Estimates only: a machine-learned model predicted what each named method would give, and no value below is a calculation or measurement. Some random noise has been added.

We consider an interface holding nitrogen at 11.0 atoms per nm² between Pt(111) and LiCl(110) (remark: not checked against measurements), for which the surrogate r2SCAN meta-GGA work of separation is about 0.2 J/m^2.
For a system consisting of the Se_Si-Cu_Si associate in zincblende SiGe (F4̄3m, ordered arrangement of the alloy atoms), the surrogate HSE06 hybrid DFT E_bind for neutral defects (positive if bound) is 1.56 eV.
Evaluating the minimum segregation energy (interface minus semiconductor interior, at the most favourable site) for ErSi on Ge(001) with the F_i defect at the interface (remark: an idealized interface) with surrogate r2SCAN meta-GGA gives -2.2 eV.
Note on Cr(110) on C-terminated WC(0001) with 7.5 atoms/nm² of nitrogen where the two meet (remark: this method has passed no lab check, and failed one on pairs that react): relaxed work of adhesion with surrogate r2SCAN+rVV10 is 4.7 J/m^2.
Method: surrogate r2SCAN meta-GGA; property: best-site segregation energy (interface minus semiconductor interior); structure: the Hf_i defect in the interfacial region of Cd (hcp)/Si(001) (remark: an idealized interface); value: -2.10 eV.
